# Output of a DFT surrogate for materials that may not exist (not first-principles results)

Compound; Space group; Case; Method; Remark; Result
bilayer SrSb2Se4; -; -; ML-r²SCAN+rVV10; this method failed a lab check; work of separation 0.30 J/m²
CoGa3/AlSb (001) Schottky junction; -; -; ML-r²SCAN with HSE06 band edges; this method failed a lab check; electron barrier 1.0 eV
Cu (111) on top of LaInO3 (100); -; -; ML-r²SCAN+rVV10 with HSE06 band edges; -; electron barrier 1.6 eV
HgZnS (37.5% Hg)/Ge heterostructure on a (110) Zn0.875Mg0.125S substrate; -; -; ML-HSE06 with spin–orbit coupling; this method failed a lab check; hole barrier from the first layer into the second -1.8 eV
MgAuOI; Pmc2_1; -; ML-HSEsol; -; static dielectric constant 7
AcNi2Te6As5; I4/mmm; (001) surface; ML-r²SCAN; -; adsorption energy of N by r2SCAN 1.4 eV
NaCd2ScF8; Cmmm; -; ML-r²SCAN; without LO-TO splitting; highest zone-center phonon 525 cm⁻¹
Na2Cu(BiO3)4; P21/c; Na migration by the interstitial mechanism, charge: 1, path: the easiest; ML-HSE06 on a learned potential's paths; -; migration barrier 0.5 eV
PaFe6Si; P4/mmm; -; ML-r²SCAN; -; shear modulus 51 GPa
Ag2CuSbO4; P1; -; ML-r²SCAN+U; -; electron effective mass 0.6 electron masses
Al4Ru; I4/m; (310) slab; ML-r²SCAN; -; work function 4.3 eV
PtPb4/diamond (001) Schottky junction; -; -; ML-r²SCAN with HSE06 band edges; this method failed a lab check; electron barrier 4.4 eV